Surrogate-model predictions for materials that may not exist (not first-principles results).

ML-r2SCAN on a learned potential's paths gives sodium diffusion via vacancies in monoclinic Na2SO3 (sodium sulphite) (space group P21/c, monoclinic) (ion charge: 1, path: the easiest) a migration barrier Em of 0.43 eV.
ML-r2SCAN on a learned potential's paths gives nitrogen diffusion via vacancies in trigonal Hf6C2N5 (space group P-3m1, trigonal) (path: the easiest) a migration barrier Em of 2.89 eV.
ML-r2SCAN on a learned potential's paths predicts that lithium diffusion via vacancies in rhombohedral Cd2PbLi6O6 (space group R-3, rhombohedral) (ion charge: 3, path: the easiest) has a migration barrier Em of 0.72 eV.
ML-r2SCAN on a learned potential's paths predicts that magnesium diffusion via vacancies in triclinic Au13Pd19Ta3Mg4 (space group P-1, triclinic) (path: the easiest) has a migration barrier Em of 1.69 eV.
ML-r2SCAN+rVV10 on a learned potential's paths predicts that tellurium diffusion via vacancies in monoclinic Er2SrTe4 (space group P2/m, monoclinic) (ion charge: 2, path: the easiest) has a migration barrier Em of 1.61 eV.
ML-r2SCAN+rVV10 on a learned potential's paths predicts that interstitial selenium diffusion in orthorhombic Si4Se3 (space group Pnnm, orthorhombic) (path: the easiest) has a migration barrier Em of 0.68 eV.
ML-r2SCAN on a learned potential's paths predicts that calcium diffusion via vacancies in cubic CaO2 (calcium peroxide) (space group Pa-3, cubic) (ion charge: 2, path: the easiest) has a migration barrier Em of 1.34 eV.
ML-HSE06 on a learned potential's paths predicts that hafnium diffusion via vacancies in tetragonal HfAg2O3 (space group I-4c2, tetragonal) (ion charge: 3, path: the easiest) has a migration barrier Em of 1.93 eV.
ML-HSE06 on a learned potential's paths gives molybdenum diffusion via vacancies in triclinic BaMoP2O8 (space group P-1, triclinic) (ion charge: 2, path: the easiest) a migration barrier Em of 2.05 eV.
ML-r2SCAN+rVV10 on a learned potential's paths predicts that silver diffusion via vacancies in tetragonal SnMgAg2Te4 (space group I-42m, tetragonal) (ion charge: 1, path: the easiest) has a migration barrier Em of 0.66 eV.
ML-r2SCAN on a learned potential's paths predicts that interstitial nitrogen diffusion in tetragonal La4SrON4 (space group I4/m, tetragonal) (ion charge: 2, path: the easiest) has a migration barrier Em of 0.99 eV.
ML-r2SCAN on a learned potential's paths gives oxygen diffusion via vacancies in tetragonal TiRaO3 (space group P4mm, tetragonal) (ion charge: -2, path: the easiest) a migration barrier Em of 0.55 eV.
ML-HSE06 on a learned potential's paths predicts that Tl migration by the vacancy mechanism in Tl2Ru(CO)Cl5·2H2O (space group P21/c) (charge: 1, path: the easiest) has a migration barrier Em of 0.47 eV.
ML-HSE06 on a learned potential's paths predicts that calcium diffusion via vacancies in orthorhombic CaCl2·H2O (space group Pnma, orthorhombic) (ion charge: 2, path: the easiest) has a migration barrier Em of 1.09 eV.
ML-r2SCAN on a learned potential's paths gives titanium diffusion via vacancies in monoclinic TiSrTeO5 (space group Pc, monoclinic) (ion charge: 3, path: the easiest) a migration barrier Em of 2.08 eV.
ML-r2SCAN on a learned potential's paths predicts that interstitial zirconium diffusion in tetragonal Ru2NiZr3 (space group P4/mmm, tetragonal) (path: the easiest) has a migration barrier Em of 0.64 eV.
ML-r2SCAN on a learned potential's paths predicts that fluorine diffusion via vacancies in tetragonal F3N (space group P-4m2, tetragonal) (path: the easiest) has a migration barrier Em of 0.13 eV.
ML-HSE06 on a learned potential's paths gives Se migration by the vacancy mechanism in Hg2Cd3Se5 (space group P3121) (charge: 2, path: the easiest) a migration barrier Em of 0.92 eV.
ML-HSE06 on a learned potential's paths predicts that strontium diffusion via vacancies in monoclinic SrSi2O5 (space group C2/c, monoclinic) (ion charge: 2, path: the easiest) has a migration barrier Em of 2.76 eV.
ML-HSE06 on a learned potential's paths gives O migration by the vacancy mechanism in K2Ca6Si4O15 (space group P2/c) (charge: -2, path: the easiest) a migration barrier Em of 0.76 eV.
ML-r2SCAN+rVV10 on a learned potential's paths gives interstitial antimony diffusion in orthorhombic ZnMg2Sb2 (space group Ibam, orthorhombic) (path: the easiest) a migration barrier Em of 0.39 eV.
ML-r2SCAN on a learned potential's paths predicts that O migration by the vacancy mechanism in CaCu7O12 (space group Im-3) (path: the easiest) has a migration barrier Em of 1.10 eV.
ML-r2SCAN+rVV10 on a learned potential's paths predicts that interstitial antimony diffusion in monoclinic Zn4Y3SbCl4O8 (space group C2, monoclinic) (ion charge: 2, path: the easiest) has a migration barrier Em of 0.75 eV.
ML-r2SCAN on a learned potential's paths gives Si migration by the interstitial mechanism in BNiSi4 (space group P4/mmm) (path: the easiest) a migration barrier Em of 0.56 eV.